Surrogate-model predictions

Compound, Functional, Remark, Ideal work of separation [J/m2]
cubic tantalum nitride (100) on a tetragonal actinium oxybromide (001) substrate, ML-predicted r2SCAN+rVV10, this method failed a lab check: work of separation, 0.5
cubic HfRu(110) on a tantalum nitride (10-10) [P-6m2] substrate, ML-predicted r2SCAN+rVV10, -, 3.18
monoclinic Nb₂Se(001) on a rhombohedral nickel(II) sulfide (02-21) substrate, ML-predicted r2SCAN+rVV10, -, 1.25
rutile-type ruthenium dioxide (110) on a body-centered cubic molybdenum(110) substrate, ML-predicted r2SCAN+rVV10, -, 3.92
germanium dioxide (0001) (quartz type)/potassium(110) interface, ML-predicted r2SCAN+rVV10, this method failed a lab check: a work of adhesion's change between two substrates, 0.87
cubic iridium(111) on a C54 RuAl₂(111) substrate, ML-predicted r2SCAN+rVV10, this method failed a lab check: work of separation, 4.09
orthorhombic titanium monosilicide (210) on a t-HfO₂(001) substrate, ML-predicted r2SCAN+rVV10, this method failed a lab check: work of separation, 1.8
Zr-terminated 211 MAX-structured zirconium tin carbide (0001)/copper(111) interface, ML-predicted r2SCAN+rVV10, "this method has passed no lab check, and failed one on pairs that react", 3.77
hexagonal tungsten carbide (10-10) on an orthorhombic vanadium monoboride (010) substrate, ML-predicted r2SCAN+rVV10, -, 6.74
Fd-3m Si(110) on Pnma LaFeO3(100), ML-predicted r2SCAN+rVV10, -, 2.07
B2 TbZn(100) on a cubic boron arsenide (100) substrate, ML-predicted r2SCAN+rVV10, this method failed a lab check: work of separation, 3.13
cubic Laves phase YPt₂(111) on a cubic Pd₃Sn(100) substrate, ML-predicted r2SCAN+rVV10, -, 3.87